Cu5Rh3S8Se3 (space group P4332)
functional: ML-HSE
predicted band-gap energy: 0.00 eV

AgLa24O48Sc7 (space group C2)
functional: ML-PBE0
predicted band-gap energy: 2.82 eV

Ac8Al7O24Si (space group P-1)
functional: ML-HSE
predicted band-gap energy: 0.04 eV

Sr7Al4GaAs12 (space group P-6m2)
functional: ML-HSE
predicted band-gap energy: 0.00 eV